Task: estimate the ML-r2SCAN+rVV10 result for tetragonal MgBeSiSnAs4 [I-4].
Answer: K 67 GPa

Task: estimate the ML-r²SCAN result for ZrSn4O10 [P-1].
Answer: K 204 GPa

Task: estimate the ML-r²SCAN result for tetragonal Y2ScGa9 [P4/mmm].
Answer: K 75 GPa

Task: estimate the ML-r²SCAN result for rhombohedral HfWC2 [R3m].
Answer: K 307 GPa

Q: What does ML-r²SCAN give for Ca4IrAl3 [Pmm2]?
A: The K is 40 GPa.

Task: estimate the ML-r²SCAN result for orthorhombic Sr2InGaS5 [Cmc2_1].
Answer: K 47 GPa

Task: estimate the ML-r²SCAN result for Al2Sn2O7 [P-1].
Answer: K 182 GPa

Q: What does ML-r²SCAN give for orthorhombic LaMgRu2Zn [Imm2]?
A: The K is 99 GPa.